Machine-learning estimates, not calculations

According to ML-predicted HSE06, the arsenic–lithium complex (As_{Ca}–Li_{i}) in α-CaF2 has a binding energy of the complex for Fermi level at the conduction band minimum (isolated defects minus complex) of 2.22 eV.

At the ML-HSE06 level, the arsenic–strontium complex (As_{O}–Sr_{Hf}) in monoclinic HfO2 (P2_1/c) shows a binding energy of the complex for Fermi level at the conduction band minimum (isolated defects minus complex) of -0.32 eV.

At the surrogate HSE06 level, the titanium–vacancy complex (Ti_{Ga}–V_{Sb}) in zinc-blende GaSb (F-43m) shows a binding energy of the complex for Ti_{Ga}¹⁺ + V_{Sb}¹⁻ + e⁻ ⇌ (Ti_{Ga}–V_{Sb})¹⁻ (isolated defects minus complex) of 0.88 eV.

At the ML-HSE06 level, the arsenic–fluorine complex (As_{Zn}–F_{O}) in wurtzite ZnO shows a binding energy of the complex for As_{Zn}³⁺ + F_{O}¹⁺ ⇌ (As_{Zn}–F_{O})⁴⁺ (isolated defects minus complex) of -1.65 eV.

According to surrogate HSE06, the calcium–tellurium complex (Ca_{Al}–Te_{N}) in wurtzite AlN has a binding energy of the complex for Ca_{Al}⁰ + Te_{N}²⁺ ⇌ (Ca_{Al}–Te_{N})²⁺ (isolated defects minus complex) of 1.94 eV.

According to estimated HSE06, the calcium–nitrogen complex (Ca_{In}–N_{P}) in cubic InP (F-43m) has a binding energy of the complex for Ca_{In}¹⁻ + N_{P}⁰ ⇌ (Ca_{In}–N_{P})¹⁻ (isolated defects minus complex) of 0.54 eV.

At the ML-HSE06 level, Li on Ga's site next to interstitial C in β-Ga2O3 (C2/m) shows a binding energy of the complex for Li_{Ga}²⁻ + C_{i}¹⁺ ⇌ (Li_{Ga}–C_{i})¹⁻ (isolated defects minus complex) of 1.6 eV.

According to ML-HSE06, Ca on Ti's site next to Cu on Ti's site in rutile TiO2 (P42/mnm) has a binding energy of the complex for Ca_{Ti}²⁻ + Cu_{Ti}¹⁻ ⇌ (Ca_{Ti}–Cu_{Ti})³⁻ (isolated defects minus complex) of 0.19 eV.

At the estimated HSE06 level, the beryllium–oxygen complex (Be_{Zr}–O_{i}) in ordered Hf0.5Zr0.5O2 (Pc) (ordered alloy structure) shows a binding energy of the complex for Fermi level at the host's own trapped hole's level (isolated defects minus complex) of 0.77 eV.

At the ML-HSE06 level, O on Si's site next to vanadium (V, which isn't a vacancy) on Si's site in diamond cubic Si (Fd-3m) shows a binding energy of the complex for Fermi level at the valence band maximum (isolated defects minus complex) of 0.99 eV.

According to ML-estimated HSE06, the chlorine–indium complex (Cl_{O}–In_{Zr}) in m-ZrO2 has a binding energy of the complex for neutral pair from neutral constituents (isolated defects minus complex) of 5.14 eV.

At the ML-HSE06 level, the nitrogen–oxygen complex (N_{C}–O_{C}) in C (Fd-3m) shows a binding energy of the complex for N_{C}⁰ + O_{C}¹⁻ ⇌ (N_{C}–O_{C})¹⁻ (isolated defects minus complex) of 4.43 eV.